Predictions of a model fitted to DFT for known or invented materials:

With ML-r2SCANh, we obtain for AcSbSe3 (P21/c) (remark: without LO-TO splitting) an ω_max(Γ) of 236 cm^-1.

Calculations on pyrochlore Dy2Ge2O7 with ML-DFT (r2SCAN) yield an average lattice thermal conductivity κ_L at room temperature without isotope scattering (Boltzmann transport equation, r2SCAN) of 6.1 W/mK.

With ML-r2SCAN+rVV10 with HSE06 band edges, we obtain for rhombohedral TlBiS2(10-14) contacted by hexagonal Co(10-11) (remark: this method failed a lab check) an n-type Schottky barrier of -0.40 eV.

With ML-hybrid DFT (HSE06), we obtain for Ga4P4SZn (R3m) a high-frequency relative permittivity of 8.1.